Wherever a method is named below, the value is a machine-learned estimate of what it would give, not a calculation or measurement. Some random noise has been added.

ML-predicted r2SCAN puts the segregation energy for one Pd atom in an interstitial position at the junction of TaSi2 and Ge(110) (remark: an idealized interface) at -2.29 eV.
This section concerns one Cr atom in an interstitial position where Y meets Si(110) (remark: an idealized interface), whose segregation energy in ML-predicted r2SCAN is -2.4 eV.
Evaluating the segregation energy per atom (most stable interface position minus a position inside the semiconductor) for an interstitial Cr atom at the interface of Ca5Si3 on Ge(001) (remark: an idealized interface) with ML-predicted r2SCAN gives -1.69 eV.
Using ML-predicted r2SCAN, we find that the segregation energy (dopant energy at the best interface site minus that inside the semiconductor) for an interstitial Sc atom sitting between the amorphous In0.8Nb0.2O1.7 film and the Si(001) surface (remark: an idealized interface; a learned potential made the glass) is -4.1 eV.
The ML-predicted r2SCAN energy of segregation (dopant at the optimal interface site minus dopant in the semiconductor) for an interface between Ti2AlN (MAX phase) and Si(110) containing a single Fe interstitial (remark: an idealized interface) is -2.8 eV.
Within ML-predicted r2SCAN, the energy of segregation (dopant at the optimal interface site minus dopant in the semiconductor) for the TaB2/Si(111) interface with one Sb atom in place of a host Si atom (remark: an idealized interface) comes to -1.0 eV.
ML-predicted r2SCAN puts the interfacial segregation energy (energy at the preferred interface site, taking the semiconductor interior as zero) for a single Cl interstitial at the interface between GdSi and Ge(110) (remark: an idealized interface) at -5.55 eV.
